{"compound": "Cd (0001)–X2 oxyorthosilicate-type Y₂SiO₅ (1̄11) interface", "method": "ML-r²SCAN+rVV10 with HSE06 band edges", "n-SBH [eV]": 2.8}
{"compound": "NdTlSe₂", "space_group": "R3̄m, rhombohedral", "system": "Se vacancy", "method": "ML-r²SCAN+rVV10 with HSE06 band edges", "remark": "further charges may be stable; 4f levels left out", "(0/1+) defect level above the top of the valence band [eV]": 1.0}
{"compound": "Mg₂BaSb₂(110) surface", "space_group": "I4/mmm, tetragonal", "system": "from the bulk band edges", "method": "ML-r²SCAN+rVV10", "ionization energy [eV]": 3.8}
{"compound": "C₂₂F₂₀CoN₆Se₁₀", "space_group": "P1̄, triclinic", "method": "ML-r²SCAN+rVV10", "effective mass of electrons [mₑ]": 6}
{"compound": "Pd4Ge3Al16", "space_group": "P4/mmm", "method": "ML-DFT-r2SCAN", "predicted energy band gap [eV]": 0.0}
{"compound": "glassy ZnO–ZrO₂–SiO₂–Ga₂O₃ (58 mol% ZnO, 29 mol% ZrO₂, 9.3 mol% SiO₂, 3.6 mol% Ga₂O₃)", "method": "ML-DFT-r2SCAN", "remark": "a learned potential made the glass", "DC dielectric constant": 15}
{"compound": "P4/mmm PdHg(101) on Fdd2 Sr3P4(010)", "method": "ML-r²SCAN+rVV10", "remark": "this method failed a lab check", "work of separation (WoS) [J/m2]": 1.1}
{"compound": "Sn₂NiLi", "space_group": "Fm3̄m, cubic", "method": "ML-DFT-r2SCAN", "shear modulus [GPa]": 19}
{"compound": "Pd₁₂Bi₆In", "space_group": "Pmma, orthorhombic", "method": "ML-DFT-r2SCAN", "unscreened plasma frequency [eV]": 3.3}
{"compound": "As₂Te₃ (201)/InGaSb₂ (100) [zincblende (110)] interface", "method": "ML-r²SCAN+rVV10", "remark": "this method failed a lab check", "work of separation (WoS) [J/m2]": 0.3}
{"compound": "Ir₂Os₄La₃", "space_group": "Cmc2₁, orthorhombic", "method": "ML-DFT-r2SCAN", "average linear thermal expansion coefficient at room temperature [ppm/°C]": 7}
{"compound": "a-Si₀.₅Zr₀.₅O₁.₂₂N₀.₅₂/GaN", "method": "ML-r²SCAN with hybrid band edges", "remark": "a learned potential made the glass; this method failed a lab check", "electron injection barrier [eV]": 1.7}
{"compound": "Zr₅Te₄", "space_group": "I4/m, tetragonal", "method": "ML-DFT-r2SCAN", "intrinsic resistivity at 300 K [μΩ·cm]": 82}
{"compound": "C₁₅H₉NO₄", "space_group": "Pna2₁, orthorhombic", "method": "ML-DFT-r2SCAN", "bulk elastic modulus [GPa]": 12}
{"compound": "In₂RuTeO₈", "space_group": "Cmcm, orthorhombic", "method": "ML-r²SCAN+U", "m_h* [mₑ]": 3}
{"compound": "Al (111)/CaAgSb (0001) (P6₃/mmc) interface", "method": "ML-r²SCAN+rVV10 with HSE06 band edges", "remark": "this method failed a lab check", "n-SBH [eV]": 0.7}